1. ordered Na$_{1.5}$Li$_{1.5}$SeCl$_{3}$O (P2$_{1}$2$_{1}$2$_{1}$): ML-r²SCAN maximum longitudinal piezoelectric voltage coefficient g$_{33}$* 59 mV m/N